the Be₂SSe (1 1 2) surface [P4̄m2, No. 115] (from the bulk band edges) was studied in ML-HSE06 hybrid DFT, where its ionization energy equals 6.62 eV.

Within ML-r²SCAN with HSE06 band edges, interstitial H in SnCl4·5H2O [C2/c] (remark: further charges may be stable) is found to have a transition level above valence band (0/-1) of 3.55 eV.

Within ML-r²SCAN+rVV10, As [Cmce] is found to have a mean linear thermal expansion at 300 K of 9.7 ppm/K.

GdSi on CdZnTe2(110) was studied in ML-r2SCAN meta-GGA, where its interface energy equals -0.16 J/m².

Within ML-r2SCAN meta-GGA, Zr on Fe's site in Fe2O3 [R-3c] (remark: further charges may be stable) is found to have a transition level above valence band (0/-1) of 3.13 eV.

the V₃Ge(100) [Pm3̄n]/Al(100) [Fm3̄m] interface was studied in ML-r²SCAN+rVV10 (remark: this method failed a lab check), where its work of separation equals 3.38 J/m².

zinc disulfide [P2₁/c, No. 14] was studied in ML-r2SCAN meta-GGA, where its mean linear thermal expansion at 300 K equals 10.6 ppm/K.

Within an ML model of a dielectric-dependent hybrid + spin-orbit coupling, a NaNbO₃/SrHfO₃ heterostructure, coherently strained to (001)-oriented BaZr₀.₇₅Sn₀.₂₅O₃ (remark: this method failed a lab check) is found to have a hole barrier from the first layer into the second of 0.80 eV.

In0.125Al0.6875Ga0.1875N/GaN on AlN(0001) was studied in ML-HSE06 + spin-orbit coupling (remark: this method failed a lab check), where its hole barrier from the first layer into the second equals -0.36 eV.

Within ML-r²SCAN+rVV10, the interface between Na(110) and CaMoO₄(001) (remark: this method failed a lab check) is found to have a work of separation of 0.64 J/m².

the Na₁₆In₂Te₈Pb (011̄8) surface [R3̄m, No. 166] was studied in ML-r2SCAN meta-GGA, where its surface energy equals 0.26 J/m2.

Within ML-r²SCAN+rVV10, C7H8N2O4S [P-1] is found to have a hole mass of 8.1 m_e.